Estimates for ideal, clean interfaces

Task: estimate the ML-estimated r2SCAN+rVV10 result for a film of B13C2 (0001) on Ru (10-11).
Answer: work of separation W_sep 4.92 J/m2